{"compound": "Ir(001) on a TaN-terminated Ta2N(−12−11) (ε-Fe2N type) substrate", "method": "ML-r2SCAN+rVV10", "remark": "this method failed a lab check", "reversible work per unit area to separate the interface into two free surfaces [J m⁻²]": 5.7}
{"compound": "V(110) on a B-terminated HfB2(0001) (aluminium diboride type) substrate", "method": "ML-r2SCAN+rVV10", "remark": "this method failed a lab check", "reversible work per unit area to separate the interface into two free surfaces [J m⁻²]": 6.6}
{"compound": "Ru(0001) on a MgO(110) (rock salt type) substrate", "method": "ML-r2SCAN+rVV10", "remark": "this method failed a lab check", "reversible work per unit area to separate the interface into two free surfaces [J m⁻²]": 2.2}
{"compound": "TiAl(101) on a WO2(100) (tugarinovite type) substrate", "method": "ML-r2SCAN+rVV10", "remark": "this method failed a lab check", "reversible work per unit area to separate the interface into two free surfaces [J m⁻²]": 2.6}
{"compound": "Tl(0001) on a WO3(001) (monoclinic tungsten trioxide type) substrate", "method": "ML-r2SCAN+rVV10", "remark": "this method failed a lab check", "reversible work per unit area to separate the interface into two free surfaces [J m⁻²]": 0.7}
{"compound": "Sr(111) on BaO-ended BaTiO3(001) (cubic perovskite structure)", "method": "ML-r2SCAN+rVV10", "remark": "this method failed a lab check", "reversible work per unit area to separate the interface into two free surfaces [J m⁻²]": 0.8}
{"compound": "Os(0001) on a B-terminated ScB2(0001) (aluminium diboride type) substrate", "method": "ML-r2SCAN+rVV10", "remark": "this method failed a lab check", "reversible work per unit area to separate the interface into two free surfaces [J m⁻²]": 5.7}
{"compound": "Pt3Sn(111) on MoSi-ended Mo3Si(001) (A15 structure)", "method": "ML-r2SCAN+rVV10", "remark": "this method failed a lab check", "reversible work per unit area to separate the interface into two free surfaces [J m⁻²]": 3.8}
{"compound": "Ti(0001) on a WO3(010) (monoclinic tungsten trioxide type) substrate", "method": "ML-r2SCAN+rVV10", "remark": "this method failed a lab check", "reversible work per unit area to separate the interface into two free surfaces [J m⁻²]": 4.0}
{"compound": "Ca(111) on a NaF(001) (rock salt type) substrate", "method": "ML-r2SCAN+rVV10", "remark": "this method failed a lab check", "reversible work per unit area to separate the interface into two free surfaces [J m⁻²]": 0.3}
{"compound": "Al(111) on a Mo2B(101) (CuAl2 type) substrate", "method": "ML-r2SCAN+rVV10", "remark": "this method failed a lab check", "reversible work per unit area to separate the interface into two free surfaces [J m⁻²]": 3.8}
{"compound": "CuPd(110) on a V-terminated V2AlC(0001) (211 MAX type) substrate", "method": "ML-r2SCAN+rVV10", "remark": "this method failed a lab check", "reversible work per unit area to separate the interface into two free surfaces [J m⁻²]": 4.9}
{"compound": "K(110) on a LiF(001) (rock salt type) substrate", "method": "ML-r2SCAN+rVV10", "remark": "this method failed a lab check", "reversible work per unit area to separate the interface into two free surfaces [J m⁻²]": 0.2}
{"compound": "Sn(100) on a Ti2N(110) (anti-rutile type) substrate", "method": "ML-r2SCAN+rVV10", "remark": "this method failed a lab check", "reversible work per unit area to separate the interface into two free surfaces [J m⁻²]": 2.7}
{"compound": "Ni(111) on a TiSi(110) (FeB type) substrate", "method": "ML-r2SCAN+rVV10", "remark": "this method failed a lab check", "reversible work per unit area to separate the interface into two free surfaces [J m⁻²]": 3.8}
{"compound": "Pt(001) on a MoN(0001) (δ-MoN type) substrate", "method": "ML-r2SCAN+rVV10", "remark": "this method failed a lab check", "reversible work per unit area to separate the interface into two free surfaces [J m⁻²]": 3.3}
{"compound": "Sr(111) on a Si-terminated CoSi(111) (FeSi type) substrate", "method": "ML-r2SCAN+rVV10", "remark": "this method failed a lab check", "reversible work per unit area to separate the interface into two free surfaces [J m⁻²]": 2.4}
{"compound": "AgMg(110) on a ZnO(11−20) (wurtzite type) substrate", "method": "ML-r2SCAN+rVV10", "remark": "this method failed a lab check", "reversible work per unit area to separate the interface into two free surfaces [J m⁻²]": 1.5}
{"compound": "Hf(0001) on a LiF(001) (rock salt type) substrate", "method": "ML-r2SCAN+rVV10", "remark": "this method failed a lab check", "reversible work per unit area to separate the interface into two free surfaces [J m⁻²]": 0.4}
{"compound": "Bi(0001) on a LiTaO3(11−20) (lithium niobate type) substrate", "method": "ML-r2SCAN+rVV10", "remark": "this method failed a lab check", "reversible work per unit area to separate the interface into two free surfaces [J m⁻²]": 0.4}
{"compound": "Co(0001) on a NbN(001) (rock salt type) substrate", "method": "ML-r2SCAN+rVV10", "remark": "this method failed a lab check", "reversible work per unit area to separate the interface into two free surfaces [J m⁻²]": 2.8}
{"compound": "Mg(0001) on a Zr-terminated Zr2SnC(0001) (211 MAX type) substrate", "method": "ML-r2SCAN+rVV10", "remark": "this method failed a lab check", "reversible work per unit area to separate the interface into two free surfaces [J m⁻²]": 2.5}
{"compound": "Ir(111) on a MgF2(110) (rutile type) substrate", "method": "ML-r2SCAN+rVV10", "remark": "this method failed a lab check", "reversible work per unit area to separate the interface into two free surfaces [J m⁻²]": 0.6}
{"compound": "Tl(0001) on a Ta2Si(101) (CuAl2 type) substrate", "method": "ML-r2SCAN+rVV10", "remark": "this method failed a lab check", "reversible work per unit area to separate the interface into two free surfaces [J m⁻²]": 1.9}